Note: every value here is a machine-learned estimate of the named method's result; none was calculated or measured. Some random noise has been added.

In the ML-predicted HSE06 description of the 1NN complex of the Al-on-Ge substitution with the S interstitial in SiGe, the neutral-pair binding energy is about 0.9 eV.
This section concerns Si (Fd-3m) containing a single Au interstitial attached to a single Al4V defect, whose interstitial detachment energy (cost of moving the added interstitial far from the cluster, all species neutral) in ML-predicted HSE06 is about 4.15 eV.
This section concerns Sn on a host lattice site and an interstitial Cr atom on neighbouring sites in germanium, whose complex binding energy (sum of the two neutral formation energies minus that of the neutral pair) in ML-predicted HSE06 is 0.62 eV.
Estimated pairwise binding energy for a substitutional Te atom and an extra H atom between lattice sites on neighbouring sites in Ge (Fd-3m) (remark: all defects neutral) (ML-predicted HSE06): about 0.73 eV.
Using ML-predicted HSE06, we find that the neutral binding energy (referenced to the two isolated neutral defects, positive if pairing is favoured) for Cl on the Ge sublattice and one Cu atom in place of a host Ge atom side by side in germanium is about 1.5 eV.
